Approximate values from a learned model for possibly hypothetical materials (not simulated directly)

According to ML-r2SCAN+rVV10, monolayer BiOCl on V(100) has a W$_{ad}$ (unrelaxed) of 2.47 J/m2.